Every entry in this file is a machine-learned estimate of what the listed functional would return, not a calculated or measured result. Some random noise has been added.

The pair binding energy (neutral charge states, negative if unbound) for a pair of adjacent defects in SiGe comprising Ba on the Si sublattice and an interstitial Cu atom, according to ML-HSE06, is 2.2 eV.
When As at a site normally held by Hf adjacent to an extra Mo atom between lattice sites in monoclinic HfO2 (remark: all defects neutral) is treated with ML-HSE06, the pairwise binding energy is 2.49 eV.
If ML-r2SCAN is used for Y (hcp) on Si(110) with B on the Si sublattice at the interface (remark: an idealized interface), the resulting interface segregation energy is -0.9 eV.
If ML-HSE06 is used for the first-neighbour pair formed by substitutional B on the Zr site and substitutional vanadium on the Zr site in zircon, ZrSiO4, the resulting binding energy (separated minus paired, all defects neutral) is 5.2 eV.
Q: What is the ML-HSE06 binding energy (neutral pair relative to its separate neutral parts, positive if bound) for the Cu-on-Si substitution immediately neighbouring Cd on the Si sublattice in SiGe, ordered as zinc blende (the real alloy is random)? A: 0.62 eV.
For reference, the ML-HSE06 incremental binding energy (separate cluster and interstitial minus the combined complex, all neutral) for an interstitial Zn atom added to a vacancy decorated with one Te on adjacent substitutional sites in Si is 4.89 eV.
Entry for the interface between Rh(111) and corundum-type In2O3(0001) containing Cl at a coverage of 2/3 ML (remark: not checked against measurements): ML-r2SCAN impurity-modified work of separation = about 0.4 J/m2.
What does ML-r2SCAN give for the dopant segregation energy (positive if the dopant prefers the semiconductor interior to every interface site) of Ge at a site normally held by Si at the junction of Mg2La (relaxed from COD 2206344) and Si(111) (remark: an idealized interface)? -0.53 eV.
Note on In occupying one Si site at the plane of contact between amorphous ScTaO4 and Si(001) (remark: an idealized interface; a learned potential made the glass): segregation energy per atom (most stable interface position minus a position inside the semiconductor) with ML-r2SCAN is -0.11 eV.
For the Pd-on-Si substitution and Ca substituting for Si on neighbouring sites in SiO2, the neutral-pair binding energy (positive when the pair is more stable than its separate neutral parts) at the ML-HSE06 level of theory is about 1.9 eV.
The work of adhesion (energy per area to part the interface into relaxed surfaces, leaving the impurity where the energy is lower) obtained with ML-r2SCAN for Cu(001) on VSi-ended V3Si(001) (A15 structure) with 4.6 atoms/nm² of Cl trapped beneath the film (remark: not checked against measurements) is 0.21 J/m2.
Based on ML-r2SCAN+rVV10, the work of separation after relaxation for the interface between Cu(111) and rock salt-type CaO(001) containing 7.5 atoms/nm² of B (remark: this method failed a lab check: a work of adhesion's change between two substrates) is estimated at about 2.2 J/m².
Method: ML-HSE06; property: pair dissociation energy (energy needed to split the neutral pair into isolated neutral defects); structure: a complex of a single Ta interstitial and one Ge atom in place of a host La atom at nearest-neighbour separation in rhombohedral LaAlO3; value: about 5.1 eV.
Note that the ML-r2SCAN relaxed separation work (lower of the values for leaving the impurity on the film or on the substrate) for Ru(0001) on quartz-type GeO2(0001) with H at 0.77 monolayer coverage where the two meet (remark: not checked against measurements) is 0.21 J/m².
Here the segregation energy (dopant energy at the best interface site minus that inside the semiconductor) for As on a host lattice site at an interface site in the ZrC (rock salt)/Ge(110) stack (remark: an idealized interface) is given by ML-r2SCAN as about -1.57 eV.
